Estimates from a network trained on simulations for known or invented materials (not first-principles results)

ML-r²SCAN+rVV10 run on K₃Sr₂TaS₆ in No. 15 finished: predicted band gap = 2.1 eV
ML-r²SCAN with HSE06 band edges run on MgAl₂O₄ in No. 227, point defect B(Al) (remark: further charges may be stable) finished: transition level above valence band (0/-1) = 6.9 eV
ML-r²SCAN run on La₁₀Sc₃Al₁₂CoAu₁₀ in No. 119 finished: energy of formation = -0.7 eV/atom
ML-r²SCAN+U, with HSE06's ε∞ run on BiTiO₃ in No. 161 finished: static permittivity = 57
ML-r²SCAN run on Ba₂BiO₄ in No. 5 finished: mean electron mass = 0.5 m_e
ML-HSE run on (130) Sn₅SSe₄ surface in No. 79, from the bulk band edges finished: ionization energy = 4.3 eV
ML-r²SCAN run on NbZn₃Pd₉Pt₃ in No. 164 finished: predicted band gap = 0.0 eV
ML-r²SCAN+rVV10 with HSE06 band edges run on CeO₂(110) deposited on Ge(100) finished: valence offset (film less substrate) = -2.8 eV
ML-r²SCAN run on a-Zr₄₁Mg₃₀Ti₂₉ (remark: a learned potential made the glass) finished: density = 4.5 g/cm³
ML-r²SCAN with HSE06 band edges run on Sr₂Al₂O₅ in No. 46, point defect Ga(Al) (remark: further charges may be stable) finished: transition level above valence band (+1/0) = 0.4 eV
ML-r²SCAN with HSE06 band edges run on RbBS₃ in No. 14, point defect F(S) (remark: further charges may be stable) finished: transition level above valence band (0/-1) = 1.4 eV
ML-r²SCAN+rVV10 run on PrY₃Se₆ in No. 148 finished: mean lattice thermal conductivity with one isotope of each element at 300 K by the Boltzmann equation in r2SCAN = 2.3 W/(m K)